Surrogate-model predictions

ML-predicted r2SCAN+rVV10 run on I4/mcm W5Si3(110) on P213 RuSi(100) (remark: this method failed a lab check: work of separation) finished: work of separation = 4.25 J/m²
ML-predicted r2SCAN+rVV10 run on Pt3Ge(112) [I4/mcm]/BaAu2P4(001) [Fddd] stack (remark: this method failed a lab check: work of separation) finished: work of separation = 2.06 J/m²
ML-predicted r2SCAN+rVV10 run on Fm-3m PaN(100) on P-4m2 AlInAs2(100) [zincblende (110)] (remark: this method failed a lab check: work of separation) finished: work of separation = 1.53 J/m²
ML-predicted r2SCAN+rVV10 run on Ti3Al(0001) [P6_3/mmc]/Hf(0001) [P6_3/mmc] stack finished: work of separation = 4.09 J/m²